I41/a CaWO4(001) on Fm-3m HfC(100) was studied in ML-r2SCAN+rVV10 (remark: this method failed a lab check), where its work of separation per unit area equals 1.00 J m-2.
Within ML-r2SCAN, Mo$_7$Ti$_5$ in P2/m, no. 10 is found to have a ΔE$_f$ of -0.08 eV/atom.
The (001) facet of ZrHf$_4$Sc$_3$ in Pmm2, no. 25 was studied in ML-r2SCAN, where its surface energy σ equals 1.57 J m-2.
Within an ML model of the study of a defect (r2SCAN, against HSE06's band edges, with one trapped carrier's self-interaction removed), interstitial Mg in ScYCaO$_4$ in Pnma, no. 62 (remark: further charges may be stable) is found to have a mid-gap defect formation energy in the most favourable chemical-potential limit of 0.29 eV.
Within ML-r2SCAN+D3, glassy Ge$_{32}$Si$_7$Te$_{42}$Se$_{19}$ (remark: a learned potential made the glass) is found to have an estimated energy gap excluding band tails of 1.11 eV.
Sn$_2$SrF$_6$ in P$\bar{1}$, no. 2 was studied in ML-HSE06, where its estimated energy gap equals 4.35 eV.
F on the S site in molybdenum sulfoselenide in P$\bar{6}$m2, no. 187 (optimal growth conditions for forming the defect) was studied in ML-r2SCAN+rVV10 with HSE06 band edges (remark: further charges may be stable), where its midgap formation energy equals 1.40 eV.
a-Ca$_{0.6}$Sr$_{0.4}$O on top of GaN was studied in ML-r2SCAN with hybrid band edges (remark: a learned potential made the glass; this method failed a lab check), where its electron barrier height equals 1.02 eV.
Within ML-r2SCAN with hybrid band edges, a-Nb$_{0.6}$Si$_{0.4}$O$_{2.3}$ on top of GaAs (remark: a learned potential made the glass; this method failed a lab check) is found to have an electron barrier height of 0.88 eV.
Within ML-r2SCAN+U+rVV10, MnAgLiI$_4$ in I$\bar{4}$, no. 82 is found to have a m$_e$* of 1.36 m_e.
glassy Sn$_{38}$Te$_{35}$S$_{27}$ was studied in ML-r2SCAN+rVV10 (remark: a learned potential made the glass), where its formation energy per atom (E$_{form}$) equals -0.18 eV/atom.
Within ML-HSE06 + spin-orbit coupling, the interface of InAs with Al$_{0.4375}$In$_{0.5625}$P on a (001) GaSb substrate (remark: this method failed a lab check) is found to have a conduction band discontinuity ΔE$_c$ (positive if higher in In$_{0.5625}$Al$_{0.4375}$P) of 0.83 eV.
Within ML-HSE06, SnZn$_2$P$_2$S in I$\bar{4}$m2, no. 119 is found to have an estimated energy gap of 1.72 eV.
a ZrNi$_3$/3C-SiC (001) Schottky junction was studied in ML-r2SCAN, where its interfacial energy per unit area (γ$_{int}$) equals 1.44 J m-2.
Within ML-HSE06, Ag on the P site in Ga$_2$CaP$_2$ in P6$_3$/mmc, no. 194 (remark: further charges may be stable) is found to have a (0/−) level relative to the valence band maximum of 0.07 eV.
Within an ML model of a dielectric-dependent hybrid + spin-orbit coupling, YAl0.25In0.75O3/SrZr0.25Hf0.75O3 on YLuO3(001) (remark: this method failed a lab check) is found to have a valence band discontinuity ΔE$_v$ (positive if higher in YAl$_{0.25}$In$_{0.75}$O$_3$) of 0.62 eV.